Calculated results with some random noise added

beta-Ga<sub>2</sub>O<sub>3</sub> [C2/m], S<sub>O</sub>-Sn<sub>Ga</sub> complex by approximate DFT-HSE06 -> charge-state transition level (+/3+) referenced to the VBM 1.22 eV
monoclinic HfO<sub>2</sub>, Si<sub>Hf</sub>-Ti<sub>Hf</sub> complex by approximate DFT-HSE06 -> complex binding energy for neutral pair from neutral constituents (positive = bound) 0.72 eV
α-Al<sub>2</sub>O<sub>3</sub>, Hf<sub>Al</sub>-La<sub>Al</sub> complex by approximate DFT-HSE06 -> charge-state transition level (0/+) referenced to the VBM 6.22 eV
GaN, C<sub>N</sub>-Li<sub>i</sub> complex by approximate DFT-HSE06 -> charge-state transition level (0/+) referenced to the VBM 0.74 eV
wurtzite AlN [P63mc], B on Al's site next to Si on Al's site by approximate DFT-HSE06 -> charge-state transition level (+/2+) referenced to the VBM 0.21 eV
Si [Fd-3m], O migration by the vacancy mechanism, diamond-cubic, on Si's site, paired with a vacancy of Si, charge -1, unpaired electrons: 1 by approximate DFT-HSE06 (remark: The program warned of excitonic_instability at the lowest form or on the highest hop, so an electronic state may not be the lowest; In HSE06 the form with 3 unpaired electrons is 0.09 eV lower, and its own barrier is 2.28 eV) -> 3D migration barrier 1.64 eV
4H-SiC, Al<sub>Si</sub>-Ge<sub>Si</sub> complex by approximate DFT-HSE06 -> complex binding energy for (Al<sub>Si</sub>–Ge<sub>Si</sub>)′ from Al<sub>Si</sub>′ + Ge<sub>Si</sub><sup>×</sup> (positive = bound) -0.18 eV